# Learned estimates of DFT results for known or invented materials (not calculations)

compound	symmetry	system	theory	result
Li2Mg3In5Pt4	P4/mbm, no. 127	-	ML-r2SCAN	ρλ along the most favorable axis 14.0 ×10⁻¹⁶ Ω m²
In2Te2Se	Imm2, no. 44	-	ML-r2SCAN+rVV10 and r2SCAN	band center of the strongest IR absorption 182 cm-1
NbTaVO6	P4_2nm, no. 102	T = 300 K	ML-r2SCAN+U	percentage of lattice thermal conductivity from wave-like tunnelling 6.7
NiPt4Te8	P3m1, no. 156	-	ML-r2SCAN+rVV10	interband contribution to ε_2 at 0.5 eV 52